AgNiTa in P-62m was studied in ML-r2SCAN, where its elastic modulus c11 equals 275 GPa.

Within ML-r2SCAN, La2Pd2SiP in R-3m is found to have an elastic modulus c11 of 160 GPa.

Within ML-r2SCAN, Mg6Sn2Sr in P4/mmm is found to have an elastic modulus c11 of 78 GPa.

Within ML-r2SCAN, Ba4Ni4S5Se5U2 in R3m is found to have an elastic modulus c11 of 103 GPa.

Within ML-r2SCAN, Rh2SnZr2 in P4/mbm is found to have an elastic modulus c11 of 223 GPa.

Ga2PdTb in Cmcm was studied in ML-r2SCAN, where its elastic modulus c11 equals 175 GPa.

AlCuPdPt in P1 was studied in ML-r2SCAN, where its elastic modulus c11 equals 271 GPa.

AuIr2Sn3Y3 in P-62m was studied in ML-r2SCAN, where its elastic modulus c11 equals 191 GPa.

Mg2PdSn6 in Cmmm was studied in ML-r2SCAN, where its elastic modulus c11 equals 87 GPa.

HfIr2 in P4_2/mnm was studied in ML-r²SCAN+U, where its elastic modulus c11 equals 369 GPa.

AlGaMn2Ni2Ti2 in C222 was studied in ML-r2SCAN, where its elastic modulus c11 equals 263 GPa.

Within ML-r2SCAN, C3Mg4N8Si in R-3m is found to have an elastic modulus c11 of 268 GPa.

CeP2 in Fd-3m was studied in ML-r2SCAN, where its elastic modulus c11 equals 137 GPa.

Within ML-r2SCAN, ScHfNiRh in F-43m is found to have an elastic modulus c11 of 207 GPa.

Al3CuTe5 in P1 was studied in ML-r2SCAN, where its elastic modulus c11 equals 68 GPa.

Ni4ScTa2Zr in P-6m2 was studied in ML-r2SCAN, where its elastic modulus c11 equals 291 GPa.